# Output of a DFT surrogate for materials that may not exist (not simulated directly)

| Formula | Symmetry | Method | Remark | Result |
|---|---|---|---|---|
| Cu1 Sn3 Sr2 | Fmmm, no. 69 | ML-DFT-r2SCAN | - | enthalpy of formation -0.56 eV/atom |
| TiSe2 contact to monolayer MoSSe (S side down) | - | ML-r2SCAN+rVV10 with HSE06 band edges | this method failed a lab check | barrier height ΦBn 1.03 eV |